Compound  Theory  Workfunction [eV]
L12 CuPd3(221)  ML-r2SCAN+rVV10  5.02